compound  symmetry  method  shear modulus [GPa]
Ta4NbW  P4/mmm  ML-DFT-r2SCAN  59
LaFe4Si2  I4/mcm, tetragonal  ML-DFT-r2SCAN  49
Ag7Sb7Te2  R3m  ML-DFT-r2SCAN  15
MnPdZn  P4mm, tetragonal  ML-DFT-r2SCAN  48